Surrogate-model predictions

{"compound": "monoclinic gallia", "system": "Be–Na defect pair (Be_Ga–Na_Ga)", "method": "ML-HSE06", "binding energy (positive if they attract) (between neutral defects) [eV]": 1.1}
{"compound": "wurtzite gallium(III) nitride", "space_group": "P63mc", "system": "Ca–Si defect pair (Ca_Ga–Si_N)", "method": "ML-estimated HSE06", "binding energy (positive if they attract) (Ca_Ga(0) + Si_N(+2) → Ca_Ga–Si_N(+2)) [eV]": 2.58}
{"compound": "2H-tungsten(IV) selenide", "system": "C–Mo defect pair (C_Se–Mo_W)", "method": "ML-predicted HSE06", "binding energy (positive if they attract) (C_Se(0) + Mo_W(0) → C_Se–Mo_W(0)) [eV]": -0.05}
{"compound": "alpha-aluminium oxide", "space_group": "R-3c", "system": "Re–Y defect pair (Re_Al–Y_Al)", "method": "estimated HSE06", "binding energy (positive if they attract) (Re_Al(-2) + Y_Al(0) + e⁻ → Re_Al–Y_Al(-3)) [eV]": 0.69}
{"compound": "m-hafnium dioxide", "system": "P–Mn defect pair (P_Hf–Mn_i)", "method": "estimated HSE06", "binding energy (positive if they attract) (P_Hf(+1) + Mn_i(+2) → P_Hf–Mn_i(+3)) [eV]": 0.8}
{"compound": "h-BN", "space_group": "P63/mmc", "system": "F on N's site next to interstitial H", "method": "ML-estimated HSE06", "binding energy (positive if they attract) (Fermi level at the conduction band's bottom) [eV]": 0.65}
{"compound": "alpha-quartz SiO2", "space_group": "P3221", "system": "Sn on Si's site next to a vacancy of O", "method": "surrogate HSE06", "binding energy (positive if they attract) (Sn_Si(-1) + v_O(0) → Sn_Si–v_O(-1)) [eV]": 1.89}